A fitted model's guesses

ML-r²SCAN gives KNb₂O₈Sb in No. 2 a Young's modulus of elasticity of 77 GPa.
ML-r²SCAN gives Ag₉Au₆KRb₂ in No. 65 a Young's modulus of elasticity of 60 GPa.